Estimated by a model fitted to DFT

surrogate r²SCAN+rVV10 gives rhombohedral CuRhO2(10-11)/cubic CsAu(100) a work of separation of 1.39 J/m².

surrogate r²SCAN+rVV10 gives fluorite ThO2(110)/hexagonal SrAgP(10-10) a work of separation of 0.69 J/m².

surrogate r²SCAN+rVV10 gives hexagonal Pd2Ge(10-10)/fcc Ac(110) a work of separation of 2.97 J/m².

surrogate r²SCAN+rVV10 predicts that fcc Pd(100)/tetragonal Mo3B2(100) has a work of separation of 4.68 J/m².

surrogate r²SCAN+rVV10 gives Pm-3m TmIn3(100) on F-43m InSb(100) (remark: this method failed a lab check: work of separation) a work of separation of 1.44 J/m².

surrogate r²SCAN+rVV10 predicts that cubic CuI(110)/cubic SrZrO3(100) has a work of separation of 0.62 J/m².

surrogate r²SCAN+rVV10 gives spinel ZnRh2O4(100)/cubic RbGeI3(100) a work of separation of 0.93 J/m².

surrogate r²SCAN+rVV10 predicts that tetragonal Ta5Si3(110)/bcc Ta(100) has a work of separation of 4.56 J/m².

surrogate r²SCAN+rVV10 predicts that cubic Nb3Sn(100)/kesterite Cu2ZnSnS4(100) (remark: this method failed a lab check: work of separation) has a work of separation of 2.72 J/m².

surrogate r²SCAN+rVV10 predicts that hexagonal TaS2(0001)/cubic BaNbO3(100) has a work of separation of 1.85 J/m².

surrogate r²SCAN+rVV10 predicts that hexagonal VP(10-10)/trigonal CaMg2N2(0001) (remark: this method failed a lab check: work of separation) has a work of separation of 0.99 J/m².

surrogate r²SCAN+rVV10 predicts that I4/mcm W2B(001) on Fm-3m Au(110) has a work of separation of 3.73 J/m².

surrogate r²SCAN+rVV10 predicts that hexagonal Zr(10-10)/fluorite CaF2(111) (remark: this method failed a lab check: work of separation) has a work of separation of 0.95 J/m².

surrogate r²SCAN+rVV10 gives P63/mmc K3Sb(0001) on Cmcm NaAlF4(010) a work of separation of 0.4 J/m².

surrogate r²SCAN+rVV10 gives C2/m Nb2Se(100) on Fm-3m Rh(111) a work of separation of 3.38 J/m².

surrogate r²SCAN+rVV10 predicts that the CuAu(101)/PtSi(210) interface (remark: this method has passed no lab check, and failed one on pairs that react) has a work of separation of 2.36 J/m².

surrogate r²SCAN+rVV10 predicts that orthorhombic CaCl2(010)/orthorhombic Sn2S3(001) has a work of separation of 0.2 J/m².

surrogate r²SCAN+rVV10 gives Co(0001) on Sc-ended ScB2(0001) (aluminium diboride structure) (remark: this method has passed no lab check, and failed one on pairs that react) a work of separation of 4.04 J/m².

surrogate r²SCAN+rVV10 predicts that cubic Co2MnSi(110)/tetragonal BaTe3(001) (remark: this method failed a lab check: work of separation) has a work of separation of 1.55 J/m².

surrogate r²SCAN+rVV10 predicts that orthorhombic YGe3(010)/orthorhombic SrRuO3(010) has a work of separation of 5.35 J/m².

surrogate r²SCAN+rVV10 predicts that tetragonal Ta5Ge3(110)/cubic RbH(110) (remark: this method failed a lab check: work of separation) has a work of separation of 1.24 J/m².

surrogate r²SCAN+rVV10 gives P-3m1 Ba5Ta4O15(0001) on Cmcm SnSe(010) a work of separation of 0.42 J/m².

surrogate r²SCAN+rVV10 predicts that orthorhombic YGe(001)/fcc Au(100) has a work of separation of 2.51 J/m².

surrogate r²SCAN+rVV10 gives trigonal SrMg2As2(0001)/rhombohedral CaCN2(01-12) a work of separation of 0.87 J/m².